Rough figures, taken from calculations and perturbed at random.

Applied to He migration by the interstitial mechanism in Si (Fd-3m, diamond-cubic, charge 0), approximate r2SCAN meta-GGA gives the migration barrier in all three dimensions as about 0.6 eV.
When interstitial nickel diffusion in bulk 2H-WSe₂ (neutral) is treated with approximate r2SCAN meta-GGA, the upper limit on E_mig for 3D diffusion is about 2.8 eV.
For tetragonal InGaP₂ (100) [zincblende (110)]/hexagonal CaIn₂P₂ (10-10), the approximate r2SCAN+rVV10 W_sep is about 0.41 J/m².
Approximate r2SCAN+rVV10 puts the W_sep for cubic CrN (100)/perovskite KMgH₃ (110) at about 0.9 J/m².
When the carbon-tungsten pair (CO–WHf) in Hf1 O4 Zr1 (#7, alloy with ordered site occupancy) (remark: the host may rearrange around C_O–W_Hf(+8); C_O–W_Hf(+8) may not be converged; the host may rearrange around C_O(+6); C_O(+6) may not be converged) is treated with approximate r2SCAN meta-GGA, the binding energy of the complex (> 0 is attractive) for C_{O}[6+] + W_{Hf}[2+] → (C_{O}-W_{Hf})[8+] is -0.71 eV.
